Estimates for ideal, clean interfaces

NiAl(111)/NaInS₂(101̄1) / ML-predicted r2SCAN+rVV10 (remark: this method failed a lab check: work of separation) / interface separation energy 1.25 J/m2
Hf₂Si(001)/PrOI(001) / ML-predicted r2SCAN+rVV10 (remark: this method failed a lab check: work of separation) / interface separation energy 0.69 J/m2
Zr₃Al₃C₅(0001)/tetragonal MoO₂(001) / ML-predicted r2SCAN+rVV10 / interface separation energy 2.65 J/m2
Pm-3m ThRh3(100) on R-3m RbDyO2(0001) / ML-predicted r2SCAN+rVV10 (remark: this method failed a lab check: work of separation) / interface separation energy 0.48 J/m2
Na(110)/ThO₂(110) interface / ML-predicted r2SCAN+rVV10 (remark: this method failed a lab check: a work of adhesion's change between two substrates) / work of interfacial separation per unit area 0.53 J/m2
Y₃Ge₅(010)/Ta₃AlC₂(0001) / ML-predicted r2SCAN+rVV10 / interface separation energy 3.31 J/m2
Mo₃Si(110)/Si₂CN₄(100) / ML-predicted r2SCAN+rVV10 (remark: this method failed a lab check: work of separation) / interface separation energy 2.41 J/m2
K(110)/La₂O₃(0001) interface / ML-predicted r2SCAN+rVV10 (remark: this method failed a lab check: a work of adhesion's change between two substrates) / work of interfacial separation per unit area 0.38 J/m2
Pm-3m YMg(110) on Fm-3m Mg2Si(111) / ML-predicted r2SCAN+rVV10 (remark: this method failed a lab check: work of separation) / interface separation energy 1.34 J/m2
Ba₃P₂O₈(0001)/MgBr₂(0001) / ML-predicted r2SCAN+rVV10 / interface separation energy 0.22 J/m2
Pd₃Sn(100)/Cs(110) / ML-predicted r2SCAN+rVV10 / interface separation energy 1.23 J/m2
Al(001)/BaWO₄(101) interface / ML-predicted r2SCAN+rVV10 (remark: this method failed a lab check: a work of adhesion's change between two substrates) / work of interfacial separation per unit area 0.57 J/m2
Pm-3m HoRh(110) on Pnma SnSe(100) / ML-predicted r2SCAN+rVV10 (remark: this method failed a lab check: work of separation) / interface separation energy 1.61 J/m2
HoS(100)/LaGaO₃(100) / ML-predicted r2SCAN+rVV10 (remark: this method failed a lab check: work of separation) / interface separation energy 1.48 J/m2
TiRu(100)/SnSe(100) (Pnma) / ML-predicted r2SCAN+rVV10 (remark: this method failed a lab check: work of separation) / interface separation energy 2.43 J/m2
PtCoO₂(011̄2)/OsP₂(101) / ML-predicted r2SCAN+rVV10 (remark: this method failed a lab check: work of separation) / interface separation energy 2.32 J/m2
Pm-3n Nb3Sn(110) on Pm-3m Sc3InN(110) / ML-predicted r2SCAN+rVV10 / interface separation energy 2.99 J/m2
LiF(100)/Ba₂HfS₄(101) / ML-predicted r2SCAN+rVV10 / interface separation energy 0.32 J/m2
LiF(100)/KNdS₂(101̄4) / ML-predicted r2SCAN+rVV10 / interface separation energy 0.4 J/m2
RbErS₂(101̄4)/Tm₂O₂S(011̄1) / ML-predicted r2SCAN+rVV10 / interface separation energy 0.66 J/m2
Cu₂O(111)/Se(101̄0) / ML-predicted r2SCAN+rVV10 / interface separation energy 0.84 J/m2
NbAu₂(101̄0)/Sc₂C(101̄0) / ML-predicted r2SCAN+rVV10 / interface separation energy 3.31 J/m2
Fm-3m Ag(100) on P63/mmc Zr(0001) / ML-predicted r2SCAN+rVV10 / interface separation energy 3.07 J/m2
Ni(110)/SiO₂(110) (I4̄2d) / ML-predicted r2SCAN+rVV10 (remark: this method failed a lab check: work of separation) / interface separation energy 2.01 J/m2